Output of a DFT surrogate for real and hypothetical materials (not simulated directly):

- NaGdTe2 (space group R-3m, no. 166), Al substitutional on Gd (AlGd): ML-HSE06 hybrid DFT (remark: further charges may be stable) E(0/-1) - E_VBM 1.8 eV
- Nb2Fe6Sn3Te3Mo4 (space group P21, no. 4): ML-r²SCAN+rVV10 bulk modulus B0 148 GPa
- Y3ScSi4Ge4Mo2 (space group P-42m, no. 111): ML-r2SCAN meta-GGA plasma energy ħω_p 2.8 eV
- Zr3C2Bi2 (space group P-3m1, no. 164): ML-r2SCAN meta-GGA enthalpy of formation -0.8 eV/atom
- CH3EuO7S (space group C2/c, no. 15): ML-r²SCAN+rVV10 electron effective mass 23 m_e
- Pt2Rh3AuZn2 (112) surface (space group P4/mmm, no. 123): ML-r²SCAN+rVV10 work function φ 5.1 eV
- Ca3C3S3N4 (010) surface (space group Cm, no. 8): ML-r2SCAN meta-GGA surface energy 0.4 J/m^2
- Lu3SbTe2 (space group P-3m1, no. 164): ML-HSE06 with spin-orbit coupling estimated band gap Eg 0.0 eV
- MgHfIrGa (space group F-43m), (100) surface: ML-r2SCAN meta-GGA surface energy 1.6 J/m^2
- amorphous Si56Al25Sc19 oxynitride with 20% N: ML-r2SCAN meta-GGA (remark: a learned potential made the glass) ΔEf -2.7 eV/atom
- ZrNi2Ga/Si (110) stack, with segregated N: ML-r²SCAN with HSE06 band edges (remark: this method failed a lab check) n-type SBH 0.4 eV
- Na3NpSn2Se6 (10-1) surface (space group C2/m, no. 12): ML-RPBE H adsorption energy (RPBE) 0.1 eV
- ScPt3/AlN (10-10) stack: ML-r²SCAN with HSE06 band edges (remark: this method failed a lab check) n-type SBH 2.9 eV
- KNaAg4V2O8 (space group P-1, no. 2): ML-r²SCAN+rVV10 electron effective mass 1.2 m_e
- amorphous Se27Si13Sb14Te46: ML-r²SCAN+D3 (remark: a learned potential made the glass) ΔEf -0.1 eV/atom
- amorphous Zr79H21 at 2.066 g/cm³: ML-r2SCAN meta-GGA (remark: a learned potential made the glass) DC dielectric constant 16
- I solute in Ta at 450 K: ML-r2SCAN meta-GGA Gibbs energy of GB segregation -1.3 eV
- Na3Ca2Ni4IrRu3O18 (space group Cmmm): ML-r²SCAN+U enthalpy of formation -1.6 eV/atom
- NiMnSbO6 (0001) surface (space group P-31c, no. 163): ML-r2SCAN meta-GGA work function φ 6.9 eV
- Ba2FeP2O6 (space group C2/m, no. 12): ML-r²SCAN+U electron effective mass 8 m_e
- YSiCN (space group P63mc): ML-r2SCAN meta-GGA estimated band gap Eg 1.9 eV
- Al (100)/BeO (10-10) interface: ML-r²SCAN+rVV10 with HSE06 band edges (remark: this method failed a lab check) n-type SBH 4.6 eV
- Ca3LaHfTaO9 (101) surface (space group P21/c, no. 14): ML-r2SCAN meta-GGA valence band maximum below the vacuum level 5.1 eV
- Cu3Au(111) on BaF2(111) (fluorite structure): ML-r²SCAN+rVV10 with HSE06 band edges n-type SBH 3.7 eV